Surrogate-model predictions for known or invented materials.

At the ML-r2SCAN+rVV10 level, K2Be3Ge2S8 (I-4) shows an electron effective mass of 1.08 mₑ.

At the ML-r2SCAN+rVV10 level, LiTl$_{3}$O$_{2}$ (No. 12) shows an electron effective mass of 0.40 mₑ.

At the ML-DFT-r2SCAN level, Ga$_{2}$GeO$_{5}$ (No. 83) shows an electron effective mass of 0.32 mₑ.

According to ML-DFT-r2SCAN, Cr$_{2}$CoF$_{9}$ (No. 5) has an electron effective mass of 12.2 mₑ.

According to ML-r2SCAN+rVV10, Sn3BiSb2P3S12 (P21) has an electron effective mass of 0.93 mₑ.

At the ML-DFT-r2SCAN level, SrLa$_{3}$SbSe$_{4}$ (No. 1) shows an electron effective mass of 0.53 mₑ.

At the ML-r2SCAN+U level, Ca$_{2}$Ru$_{2}$Si$_{4}$O$_{11}$(OH)$_{4}$·2H$_{2}$O (No. 5) shows an electron effective mass of 11.3 mₑ.

At the ML-DFT-r2SCAN level, Ba$_{3}$Ge$_{4}$Se (No. 186) shows an electron effective mass of 0.62 mₑ.

At the ML-r2SCAN+rVV10 level, K$_{2}$NaMg$_{2}$Ru$_{12}$Br$_{31}$ (No. 2) shows an electron effective mass of 11.3 mₑ.

According to ML-DFT-r2SCAN, Na12Te3MoCl4O16 (P-1) has an electron effective mass of 2.02 mₑ.

At the ML-r2SCAN+rVV10 level, S$_{12}$H$_{16}$AgBF$_{4}$P$_{4}$O$_{2}$ (No. 81) shows an electron effective mass of 2.63 mₑ.

According to ML-DFT-r2SCAN, LiCP (No. 62) has an electron effective mass of 0.57 mₑ.

At the ML-r2SCAN+rVV10 level, CaIn2NpBr8 (P2/m) shows an electron effective mass of 17.1 mₑ.

According to ML-r2SCAN+rVV10, NaPuSn$_{2}$Br$_{8}$ (No. 129) has an electron effective mass of 19.7 mₑ.

According to ML-r2SCAN+rVV10, C₁₄H₁₀AgN₅O₃S₂ (P2/c) has an electron effective mass of 5.5 mₑ.

According to ML-DFT-r2SCAN, Ba3C4N2 (P21/c) has an electron effective mass of 1.14 mₑ.